Machine-learning estimates, not calculations

We ran estimated HSE06 on vacancy-mediated Re diffusion on the Si sublattice in diamond-cubic silicon (q = +1) and found that its migration barrier is 2.24 eV.
We ran ML-predicted r2SCAN on vacancy-mediated Ni diffusion on the Sc sublattice in bixbyite scandium oxide (q = -4) and found that its migration barrier is 2.1 eV.
We ran surrogate r2SCAN on interstitial Mn diffusion in θ-alumina (q = +4) and found that its migration barrier is 1.63 eV.
When interstitial I diffusion in zinc-blende ZnS (q = -1) is calculated with estimated HSE06, the migration barrier is 0.71 eV.